Output of a DFT surrogate for possibly hypothetical materials

At the ML model of the study of a defect (r2SCAN, against HSE06's band edges) level, interstitial H in Mg2ZnO3 [P-3m1] (remark: further charges may be stable) shows a mid-gap defect formation energy in the most favourable chemical-potential limit of 1.51 eV.
According to ML-RPBE, Cu3Hf (111) [Pm-3m] has a DFT (RPBE) adsorption energy for O* of -1.81 eV.
According to ML-r2SCAN+rVV10, InGaMg30S31 [Cm] has a formation enthalpy of -1.57 eV/atom.
According to ML-RPBE, Pt4Ni8Ru3 (310) [C2/m] has a DFT (RPBE) adsorption energy for O* of 0.04 eV.
At the ML-r2SCAN level, KNa3GeNb2TeO12 [C2/m] shows an ε(0) of 27.2.
According to ML-r2SCAN, AuIrSc [Imma] has a predicted bandgap of 0.00 eV.
According to ML-r2SCAN, amorphous Zn60Si26B14 (remark: a learned potential made the glass; the modulus is about 15% above a fully relaxed glass's) has an elastic modulus of 82 GPa.
At the ML-PBEsol level, Er5Ge3C [P63/mcm] shows a bulk modulus of 83 GPa.
At the ML-r2SCAN level, BeAg2SiO4 [C2221] shows a formation enthalpy of -1.91 eV/atom.
According to ML-r2SCAN with HSE06 band edges, the Ni5Ga3/H-terminated diamond(001) contact (remark: this method failed a lab check) has a Schottky barrier to the conduction band of 4.91 eV.
At the ML-LDA level, Pd2Zn14Be3MnLa [Pmmm] shows a bulk modulus of 119 GPa.
At the ML-r2SCAN with hybrid band edges level, amorphous Al0.5Zr0.5O0.7N0.7 deposited on InP (remark: a learned potential made the glass; this method failed a lab check) shows a conduction band offset (barrier for electrons) of 1.64 eV.